Neural-network predictions for possibly hypothetical materials.

[ML-r2SCAN+rVV10] C10H24Hf2F4 (Pnma): CBM effective mass = 6.6 m_0
[ML-r2SCAN+rVV10] Tl(0001)/Nb-terminated Nb2AlC(0001) (211 MAX structure) stack (remark: this method failed a lab check): interfacial work of separation = 2.43 J/m²
[ML-DFT (r2SCAN)] Zr2MoTiTe2 (Cmcm): ΔEf = -0.63 eV atom⁻¹
[ML-PBEsol+U] AgSeO4 (P21/c): electronic contribution to the dielectric constant = 6.60